Surrogate-model predictions

3C-SiC (F-43m), interstitial N atom paired with one S atom in place of a host C atom at nearest-neighbour distance
functional: surrogate HSE06
energy lowering upon pairing, S_C(+2) + N_i(-1) → S_C–N_i(+1): 1.04 eV

baddeleyite-type HfO2, N_O-V_Hf pair
functional: ML-estimated HSE06
energy released by the reaction N_O(-1) + v_Hf(-4) → N_O–v_Hf(-5): -1.02 eV

c-In2O3, Cl_O-K_In pair
functional: estimated HSE06
pair binding energy for a Fermi level at mid-gap: 1.14 eV

α-Al2O3, Nb_Al substitutional defect in the first coordination shell of a single Cu interstitial
functional: ML-estimated HSE06
remark: shallow levels aren't counted
thermodynamic charge transition level (-1/-2) from the valence band: 7.67 eV

β-Si3N4 (P63/m), Te on N's site next to Ti on Si's site
functional: ML-HSE06
reaction energy gain for Te_N(-1) + Ti_Si(-2) → Te_N–Ti_Si(-3): 0.4 eV

ZnSe (F-43m), substitutional C on the Se sublattice diffusing with a Se vacancy [0], zinc-blende
functional: ML-predicted r2SCAN
migration energy: 1.99 eV

monoclinic ZrO2, F_O-Li_i pair
functional: estimated HSE06
remark: shallow levels aren't counted
thermodynamic charge transition level (+2/+1) from the valence band: 4.8 eV

TiN, vacancy-assisted Be on Ti sites (with V_Ti), rock-salt
functional: ML-estimated r2SCAN
energy barrier for diffusion (excluding formation): 3.01 eV

wurtzite GaN, interstitial F next to a Li_i interstitial
functional: ML-HSE06
complex binding energy with E_F at the valence band's top: 0.01 eV

β-Ga2O3 (C2/m), Mo on Ga's site next to Mo on Ga's site
functional: estimated HSE06
charge-neutral pair binding energy: 0.19 eV

ZnTe, mobile interstitial Ga, q = +1, zinc-blende
functional: ML-HSE06
hopping barrier for long-range diffusion: 0.83 eV

Hf0.5Zr0.5O2 in hafnia's polar orthorhombic form, with Hf and Zr in alternate (001) planes, As on Zr's site next to S on O's site
functional: estimated HSE06
charge-conserving binding energy for As_Zr(-3) + S_O(0) → As_Zr–S_O(-3): 1.08 eV

diamond, complex of the C interstitial and the Li_i defect at nearest-neighbour separation
functional: surrogate HSE06
fixed-charge binding energy for C_i(0) + Li_i(+1) → C_i–Li_i(+1): 2.14 eV

Y3Al5O12, interstitial As atom in the +1 charge state, garnet
functional: ML-estimated r2SCAN
energy barrier for diffusion (excluding formation): 0.79 eV

rhombohedral LiTaO3, interstitial Au atom in the +1 charge state
functional: ML-estimated r2SCAN
diffusion barrier: 1.31 eV

Sc2O3 (Ia-3), Sr_int, q = +2, bixbyite
functional: ML-estimated r2SCAN
hopping barrier for long-range diffusion: 2.01 eV